Surrogate-model predictions for known or invented materials (not calculations).

Formula; Space group; Method; Effective mass of electrons along the crystallographic c axis [mₑ]
BaBe3O4; P-62c; ML-r²SCAN; 0.56
Cs2CdF4; Cc; ML-r²SCAN; 0.55